Calculated results with some random noise added

Calculations on interstitial phosphorus diffusion in zinc-blende ZnTe [F$\bar{4}$3m] (singly positive) with approximate HSE06 hybrid DFT yield a migration barrier (in all three dimensions) of 1.07 eV.
Calculations on interstitial titanium diffusion in α-quartz germania [P3$_1$21] (net charge +4) with approximate r2SCAN meta-GGA yield a migration barrier (along [0 0 1]) of 1.19 eV.
With approximate HSE06 hybrid DFT, we obtain for interstitial germanium diffusion in diamond-cubic carbon [Fd$\bar{3}$m] (doubly positive) a migration barrier (in all three dimensions) of 5.46 eV.
With approximate r2SCAN meta-GGA, we obtain for interstitial indium diffusion in zinc-blende cadmium telluride [F$\bar{4}$3m] (triply positive) (remark: In r2SCAN a form with the displaced host atom further from the guest, or the host further rearranged, lies up to 0.6 eV below the lowest compact form) a migration barrier (in all three dimensions) of 0.74 eV.